Task: estimate the ML model of the study of adsorption in HSE06+D4 (starting from r2SCAN's structures) result for a SnY2(111) slab (Pnma).
Answer: energy change on hydrogen adsorption using the HSE06 hybrid functional with Grimme's D4 dispersion -1.35 eV

Q: What does ML-DFT (r2SCAN) give for the (001) surface of LaPd2Zn2 (P21/c)?
A: The meta-GGA (r2SCAN) adsorption energy for *O is -1.61 eV.

Task: estimate the ML-RPBE result for a GaZn2Ti5(112) slab (I4/mmm).
Answer: DFT (RPBE) adsorption energy for S* -3.33 eV

Task: estimate the ML model of the study of adsorption in HSE06 (starting from r2SCAN's structures) result for a MoTi5C2N4(0001) slab (P-3m1).
Answer: H adsorption energy (HSE06) -0.88 eV

Task: estimate the ML model of the study of adsorption in HSE06 (starting from r2SCAN's structures) result for a Ga2MnSi3(110) slab (C2/m).
Answer: H adsorption energy (HSE06) -0.38 eV

Q: What does ML-DFT (r2SCAN) give for a Bi2Cu4Au(100) slab (I4/mcm)?
A: The OH adsorption energy (r2SCAN) is 0.11 eV.

Q: What does an ML model of the study of adsorption in HSE06+D4 (starting from r2SCAN's structures) give for a Sn5Ge4(011) slab (P2_1/c)?
A: The energy change on hydrogen adsorption using the HSE06 hybrid functional with Grimme's D4 dispersion is -0.18 eV.

Task: estimate the ML-RPBE result for a Cr4Au3Pd2Rh(001) slab (Amm2).
Answer: DFT (RPBE) adsorption energy for O* 1.64 eV

Q: What does ML-DFT (r2SCAN) give for a Ni3Ce(11-21) slab (P-3)?
A: The CO adsorption energy (r2SCAN) is -2.32 eV.

Task: estimate the ML-RPBE result for a Ni21Ta2Si6(111) slab (Fm-3m).
Answer: DFT (RPBE) adsorption energy for H* -0.56 eV

Q: What does ML-RPBE give for a Be2MgSe3(010) slab (Cc)?
A: The DFT (RPBE) adsorption energy for O* is 1.03 eV.

Q: What does ML-RPBE give for an Ir3V20B6(111) slab (Fm-3m)?
A: The DFT (RPBE) adsorption energy for N* is -2.51 eV.

Task: estimate the ML-RPBE result for a Pt3Te2(01-12) slab (P-3m1).
Answer: DFT (RPBE) adsorption energy for S* -0.06 eV

Task: estimate the ML model of the study of adsorption in HSE06+D4 (starting from r2SCAN's structures) result for a MgGeIrO6(11-24) slab (P-31c).
Answer: energy change on sulfur adsorption using the HSE06 hybrid functional with Grimme's D4 dispersion 0.03 eV

Q: What does ML-DFT (r2SCAN) give for an AuSbTe(100) slab (C2/m)?
A: The meta-GGA (r2SCAN) adsorption energy for *H is 0.44 eV.

Task: estimate the ML model of the study of adsorption in HSE06 (starting from r2SCAN+rVV10's structures) result for a MgDy2S4(110) slab (I-42d).
Answer: O adsorption energy (HSE06) 0.92 eV

Q: What does ML-RPBE give for the (130) surface of NaLi2Sn4 (Immm)?
A: The DFT (RPBE) adsorption energy for N* is 0.63 eV.

Task: estimate the ML-RPBE result for a SnCo2Ho2C(012) slab (Immm).
Answer: DFT (RPBE) adsorption energy for N* -0.96 eV

Q: What does ML-RPBE give for the (010) surface of Ti2VGa (Cmcm)?
A: The *OH adsorption energy ΔE from RPBE is -1.71 eV.

Q: What does ML-RPBE give for a Ti3CN2(011) slab (Immm)?
A: The DFT (RPBE) adsorption energy for N* is -0.06 eV.

Q: What does an ML model of the study of adsorption in HSE06 (starting from r2SCAN's structures) give for a PtCaO3(100) slab (Amm2)?
A: The H adsorption energy (HSE06) is -1.48 eV.

Task: estimate the ML-RPBE result for a Sc5Te2Sb2(100) slab (Cmce).
Answer: DFT (RPBE) adsorption energy for O* -2.86 eV

Q: What does an ML model of the study of adsorption in HSE06 (starting from r2SCAN's structures) give for an AgMgPd(011) slab (Fddd)?
A: The energy of adsorption of COOH from the Heyd–Scuseria–Ernzerhof (HSE06) functional is -1.08 eV.

Task: estimate the ML-DFT (r2SCAN) result for an OsGe3(010) slab (Pnma).
Answer: meta-GGA (r2SCAN) adsorption energy for *O 0.16 eV

Task: estimate the ML-DFT (r2SCAN) result for a Ga2AuTi(111) slab (P4/mmm).
Answer: CO adsorption energy (r2SCAN) -1.41 eV

Q: What does ML-DFT (r2SCAN) give for the (30-32) surface of Y3Pd2Ga3Ge (P-62m)?
A: The CO adsorption energy (r2SCAN) is -1.36 eV.

Task: estimate the ML-RPBE result for an AlIn2Mn5(114) slab (I4/mmm).
Answer: DFT (RPBE) adsorption energy for H* -0.60 eV

Q: What does ML-RPBE give for a Pt2Si2Sb(20-23) slab (P6_3/mmc)?
A: The *CO adsorption energy ΔE from RPBE is -0.46 eV.

Q: What does ML-DFT (r2SCAN) give for a Ga5CuTe8(001) slab (P-42m)?
A: The CO adsorption energy (r2SCAN) is -0.61 eV.

Task: estimate the ML-RPBE result for an AlNiTi2(100) slab (Fm-3m).
Answer: DFT (RPBE) adsorption energy for S* -3.19 eV

Task: estimate the ML model of the study of adsorption in HSE06+D4 (starting from r2SCAN's structures) result for a V3Mn3Si2B8(0001) slab (P-3m1).
Answer: E_ads of CO (HSE06+D4) -1.15 eV

Q: What does an ML model of the study of adsorption in HSE06+D4 (starting from r2SCAN+rVV10's structures) give for a TiSrN2(10-14) slab (R-3m)?
A: The E_ads of CO (HSE06+D4) is -1.34 eV.